Estimated by a model fitted to DFT

CaP(10-10) covered by Cu<sub>3</sub>NbS<sub>4</sub>(110) was studied in ML-predicted r2SCAN+rVV10, where its work of separation equals 1.58 J/m^2.
Pnma BaH2(100) on I4/mmm K2MgH4(001) was studied in ML-predicted r2SCAN+rVV10, where its work of separation equals 0.47 J/m^2.
Within ML-predicted r2SCAN+rVV10, hexagonal Co(0001) covered by δ-NbN(100) is found to have a work of separation of 2.88 J/m^2.
NbIr(100) covered by TiH<sub>2</sub>(101) was studied in ML-predicted r2SCAN+rVV10, where its work of separation equals 3.84 J/m^2.
YOF(0001) covered by Sc<sub>3</sub>InN(111) was studied in ML-predicted r2SCAN+rVV10 (remark: this method failed a lab check: work of separation), where its work of separation equals 1.4 J/m^2.
TiO<sub>2</sub>(100) (P4<sub>2</sub>/mnm) covered by Re(0001) was studied in ML-predicted r2SCAN+rVV10 (remark: this method failed a lab check: work of separation), where its work of separation equals 1.52 J/m^2.
Within ML-predicted r2SCAN+rVV10, GaAs(100) covered by LaRu<sub>2</sub>(100) (remark: this method failed a lab check: work of separation) is found to have a work of separation of 3.48 J/m^2.
Cu(111) covered by Ir(110) was studied in ML-predicted r2SCAN+rVV10, where its work of separation equals 4.32 J/m^2.
Within ML-predicted r2SCAN+rVV10, In(101) on a Si-terminated X1 oxyorthosilicate-structured La<sub>2</sub>SiO<sub>5</sub>(010) substrate (remark: this method failed a lab check: a work of adhesion's change between two substrates) is found to have a work of separation of 0.48 J/m^2.
Within ML-predicted r2SCAN+rVV10, Nb<sub>2</sub>AlC(0001) covered by Co<sub>2</sub>Si(101) is found to have a work of separation of 5.51 J/m^2.
Sr<sub>2</sub>Nb<sub>5</sub>O<sub>9</sub>(001) covered by FeB(210) was studied in ML-predicted r2SCAN+rVV10, where its work of separation equals 1.69 J/m^2.
Within ML-predicted r2SCAN+rVV10, MgF<sub>2</sub>(100) covered by AuSn<sub>4</sub>(010) (remark: this method failed a lab check: work of separation) is found to have a work of separation of 0.26 J/m^2.
tetragonal YSi<sub>2</sub>(001) covered by YAg(100) was studied in ML-predicted r2SCAN+rVV10, where its work of separation equals 2.81 J/m^2.
Within ML-predicted r2SCAN+rVV10, P63/mmc Os(10-10) on I4/mmm In(101) is found to have a work of separation of 3.09 J/m^2.
Within ML-predicted r2SCAN+rVV10, c-BN(111)B covered by CuMnAs(001) (remark: this method failed a lab check: work of separation) is found to have a work of separation of 2.35 J/m^2.
Within ML-predicted r2SCAN+rVV10, KYS<sub>2</sub>(0001) covered by GaAs(111)B is found to have a work of separation of 0.68 J/m^2.